ML-r2SCAN+U and PBEsol+U gives MnFe2O4 [#166] a static relative permittivity of 14.2.
ML-r2SCAN+rVV10 predicts that ZnNH2Cl [#51] (at 300 kelvin) has a κ_L (isotopically pure) of 2.38 W/(m K).